formula  method  remark  result
Cd0.625Zn0.375Se/aluminum antimonide, coherently strained to (001)-oriented InP  ML-HSE06 with spin–orbit coupling  this method failed a lab check  Ec(AlSb) - Ec(Zn0.375Cd0.625Se) 0.86 eV
indium arsenide/Al0.125Ga0.875As0.625Sb0.375, coherently strained to (110)-oriented InP  ML-HSE06 with spin–orbit coupling  this method failed a lab check  Ec(Al0.125Ga0.875As0.625Sb0.375) - Ec(InAs) 0.50 eV
Al0.4375In0.5625P/In0.0625Al0.875Ga0.0625As, coherently strained to (001)-oriented GaAs0.6875Sb0.3125  ML-HSE06 with spin–orbit coupling  this method failed a lab check  Ec(In0.0625Al0.875Ga0.0625As) - Ec(In0.5625Al0.4375P) 0.00 eV
Ga0.125In0.875As/Al0.9375In0.0625As, coherently strained to (001)-oriented GaAs  ML-HSE06 with spin–orbit coupling  this method failed a lab check  Ec(In0.0625Al0.9375As) - Ec(In0.875Ga0.125As) 0.76 eV
Al0.5625Ga0.4375As0.5625P0.4375/In0.5Al0.0625Ga0.4375As0.3125P0.6875 on GaAs(001)  ML-HSE06 with spin–orbit coupling  this method failed a lab check  Ec(In0.5Al0.0625Ga0.4375As0.3125P0.6875) - Ec(Al0.5625Ga0.4375As0.5625P0.4375) -0.09 eV
gallium phosphide/Ga0.5In0.5P, coherently strained to (001)-oriented In0.375Al0.625As  ML-HSE06 with spin–orbit coupling  this method failed a lab check  Ec(In0.5Ga0.5P) - Ec(GaP) 0.18 eV
Hg0.5625Zn0.3125Cd0.125S0.125Se0.875/Hg0.0625Cd0.9375S0.25Se0.75, coherently strained to (110)-oriented InAs  ML-HSE06 with spin–orbit coupling  this method failed a lab check  Ec(Hg0.0625Cd0.9375S0.25Se0.75) - Ec(Hg0.5625Zn0.3125Cd0.125S0.125Se0.875) 0.54 eV
Si0.53125Ge0.40625Sn0.0625/Si0.875Sn0.125 on Si0.75Ge0.25(001)  ML-HSE06 with spin–orbit coupling  this method failed a lab check  Ec(Si0.875Sn0.125) - Ec(Si0.53125Ge0.40625Sn0.0625) -0.16 eV